Machine-learning estimates, not calculations

Task: estimate the estimated r²SCAN+rVV10 result for an orthorhombic ZrGe(010)/orthorhombic YAlO3(001) junction (remark: this method failed a lab check: work of separation).
Answer: work of separation per unit area 2.13 J/m^2

Task: estimate the estimated r²SCAN+rVV10 result for P21/c Pt5Se4(001) on P63/mmc Ta2AlC(0001).
Answer: work of separation per unit area 3.12 J/m^2

Q: What does estimated r²SCAN+rVV10 give for R-3m KNdTe2(10-14) on Pnma Ca2Sn(100)?
A: The work of separation per unit area is 0.77 J/m^2.

Task: estimate the estimated r²SCAN+rVV10 result for a tetragonal Y2BiO2(001)/hexagonal Ti2GaN(10-11) junction.
Answer: work of separation per unit area 2.01 J/m^2

Q: What does estimated r²SCAN+rVV10 give for a W(110) [Im-3m]/cubic BaMoO3(100) junction?
A: The work of separation per unit area is 2.97 J/m^2.

Q: What does estimated r²SCAN+rVV10 give for a hexagonal Zn(0001)/cubic HoRh(111) junction?
A: The work of separation per unit area is 2.77 J/m^2.

Q: What does estimated r²SCAN+rVV10 give for Re(0001) on Y2SiO5(−111) (X2 oxyorthosilicate structure) (remark: this method failed a lab check: a work of adhesion's change between two substrates)?
A: The interface separation energy is 1.23 J/m^2.

Q: What does estimated r²SCAN+rVV10 give for Ta(110) on C-ended Ti3AlC(001) (antiperovskite structure) (remark: this method has passed no lab check, and failed one on pairs that react)?
A: The interface separation energy is 4.2 J/m^2.

Q: What does estimated r²SCAN+rVV10 give for the Ca(001)–orthorhombic perovskite-structured YAlO3(100) interface (remark: this method failed a lab check: a work of adhesion's change between two substrates)?
A: The interface separation energy is 1.22 J/m^2.

Q: What does estimated r²SCAN+rVV10 give for a tetragonal Zr2Si(211)/hexagonal Os(10-10) junction?
A: The work of separation per unit area is 5.3 J/m^2.

Task: estimate the estimated r²SCAN+rVV10 result for Im-3m Na(110) on Fm-3m Th(110).
Answer: work of separation per unit area 0.89 J/m^2

Q: What does estimated r²SCAN+rVV10 give for a tetragonal SrTiN2(001)/cubic Cu3VS4(100) junction?
A: The work of separation per unit area is 1.41 J/m^2.

Q: What does estimated r²SCAN+rVV10 give for a cubic LaRh2(111)/trigonal Co2AlSi2(11-20) junction?
A: The work of separation per unit area is 2.75 J/m^2.

Task: estimate the estimated r²SCAN+rVV10 result for a cubic YPt3(110)/cubic SrPd2(100) junction.
Answer: work of separation per unit area 3.04 J/m^2

Q: What does estimated r²SCAN+rVV10 give for a cubic KI(110)/rhombohedral GeTe(11-20) junction?
A: The work of separation per unit area is 0.26 J/m^2.

Task: estimate the estimated r²SCAN+rVV10 result for a cubic MnS(100)/triclinic HfZrO4(001) [baddeleyite (001)] junction.
Answer: work of separation per unit area 1.57 J/m^2

Q: What does estimated r²SCAN+rVV10 give for a hexagonal Hf(0001)/hexagonal C(0001) junction?
A: The work of separation per unit area is 1.42 J/m^2.

Task: estimate the estimated r²SCAN+rVV10 result for a hexagonal Nb3Te4(10-10)/cubic ScAs(100) junction.
Answer: work of separation per unit area 0.96 J/m^2

Q: What does estimated r²SCAN+rVV10 give for a tetragonal Ti5Te4(100)/cubic Xe(111) junction (remark: this method failed a lab check: work of separation)?
A: The work of separation per unit area is 0.16 J/m^2.

Q: What does estimated r²SCAN+rVV10 give for a monoclinic Nb2O5(100)/orthorhombic ZnAs(001) junction?
A: The work of separation per unit area is 0.58 J/m^2.

Q: What does estimated r²SCAN+rVV10 give for a cubic Sc2O3(100)/tetragonal AuI(001) junction?
A: The work of separation per unit area is 0.55 J/m^2.

Task: estimate the estimated r²SCAN+rVV10 result for a cubic TiW(111) [bcc (111)]/trigonal SrMg2As2(0001) junction (remark: this method failed a lab check: work of separation).
Answer: work of separation per unit area 2.75 J/m^2

Task: estimate the estimated r²SCAN+rVV10 result for a hexagonal NbSi2(0001)/tetragonal InGaAs2(001) [zincblende (100)] junction (remark: this method failed a lab check: work of separation).
Answer: work of separation per unit area 1.67 J/m^2

Q: What does estimated r²SCAN+rVV10 give for a cubic TbHg(111)/tetragonal NbBO4(110) junction (remark: this method failed a lab check: work of separation)?
A: The work of separation per unit area is 2.46 J/m^2.

Q: What does estimated r²SCAN+rVV10 give for an orthorhombic Pd3B(010)/cubic Si(110) junction (remark: this method failed a lab check: work of separation)?
A: The work of separation per unit area is 3.2 J/m^2.

Q: What does estimated r²SCAN+rVV10 give for Al(001) on TiAl-ended Ti3AlN(001) (antiperovskite structure) (remark: this method has passed no lab check, and failed one on pairs that react)?
A: The interface separation energy is 2.46 J/m^2.

Task: estimate the estimated r²SCAN+rVV10 result for a tetragonal AlGaAs2(100) [zincblende (110)]/cubic GaP(110) junction.
Answer: work of separation per unit area 2.09 J/m^2

Task: estimate the estimated r²SCAN+rVV10 result for P21/c Pd7Se2(10-1) on I4/mmm Sr4P2O(001) (remark: this method failed a lab check: work of separation).
Answer: work of separation per unit area 1.87 J/m^2

Q: What does estimated r²SCAN+rVV10 give for Fm-3m ThO2(111) on Fm-3m Mg2Si(111)?
A: The work of separation per unit area is 0.64 J/m^2.

Task: estimate the estimated r²SCAN+rVV10 result for I4/mcm Mo5Ge3(101) on Fm-3m Rb2Se(111) (remark: this method failed a lab check: work of separation).
Answer: work of separation per unit area 0.93 J/m^2

Q: What does estimated r²SCAN+rVV10 give for a hexagonal Hf(0001)/hexagonal Ba4Ta2O9(0001) junction (remark: this method failed a lab check: work of separation)?
A: The work of separation per unit area is 1.27 J/m^2.

Q: What does estimated r²SCAN+rVV10 give for an orthorhombic AuSn4(010)/hexagonal MgB2(10-11) junction?
A: The work of separation per unit area is 1.61 J/m^2.